Estimates from a network trained on simulations for known or invented materials

We ran ML-r2SCAN+rVV10 on Ge-H glass (12 at.% H, balance Ge, 2.191 g/cc) (remark: a learned potential made the glass) and found that its elastic modulus is 86 GPa.

We ran ML-r2SCAN+rVV10 with HSE06 band edges on TiW(100) [bcc (100)]/Si(111) (remark: this method failed a lab check) and found that its n-type SBH is 0.39 eV.

We ran ML-r2SCAN+rVV10 with HSE06 band edges on the H interstitial in monoclinic V2O5 (space group No. 12) (remark: further charges may be stable) and found that its charge-state transition level (+/0) referenced to the VBM is 2.55 eV.

When a Mg-site vacancy in trigonal Sr6MgSeN4 (space group No. 164) is calculated with ML-r2SCAN with HSE06 band edges (remark: further charges may be stable), the charge-state transition level (0/-) referenced to the VBM is 0.85 eV.

When La2Pd2Pt4P (space group I4/mmm) is calculated with ML-r²SCAN, the bulk modulus K is 147 GPa.

When the (111) surface of Ni3In2 (space group P4/m) is calculated with ML-r²SCAN, the work function is 4.38 eV.

When the β-(Al0.75Ga0.25)2O3–β-Ga2O3 heterointerface (substrate: β-Al1.25Ga0.75O3(001)) is calculated with an ML model of a dielectric-dependent hybrid + SOC (remark: this method failed a lab check), the conduction band offset of β-Ga2O3 with respect to β-Al1.5Ga0.5O3 is -1.43 eV.

We ran ML-r²SCAN on sodalite-type Na4Ga3Ge3O12(BH4) and found that its effective mass (holes) is 25.7 m₀.

When 4H-SiC covered by Lu0.7Sn0.3O1.65 is calculated with ML-r2SCAN with hybrid band edges (remark: a learned potential made the glass; this method failed a lab check), the electron tunneling barrier is -0.72 eV.

We ran ML-r2SCAN+rVV10 on a film of RbHoO2(10-11) on SrSn2As2(0001) (remark: this method failed a lab check) and found that its W_sep is 0.44 J/m2.

We ran ML-r2SCAN with HSE06 band edges on Sn on Cu's site in Cu2CdSiSe4 (space group Pmn21) (remark: further charges may be stable) and found that its charge-state transition level (+/0) referenced to the VBM is 1.45 eV.

When Ag migration by the interstitial mechanism in AgAlO2 (space group R-3m) (charge: 1, path: the easiest) is calculated with ML-HSE06 on a learned potential's paths, the migration barrier Em is 0.16 eV.

When the (131) facet of monoclinic Sr2Ta6O15(TeO3)2 (space group No. 12) (from the bulk band edges) is calculated with ML-r²SCAN, the valence band maximum below the vacuum level is 7.34 eV.

When triclinic Be3SrLa8F32 (space group No. 1) is calculated with ML-PBE0, the predicted bandgap energy is 9.78 eV.

We ran ML-r2SCAN+rVV10 with HSE06 band edges on I4/mmm WSi2(001) on F-43m SiC(110) (remark: this method failed a lab check) and found that its n-type SBH is 0.62 eV.

We ran ML-r²SCAN on amorphous SiO2/HfO2 with an oxide layer of 75% C and 25% V (remark: a learned potential made the glass; this method failed a lab check; the HfO2 is largely crystalline) and found that its threshold voltage shift is -0.446 V.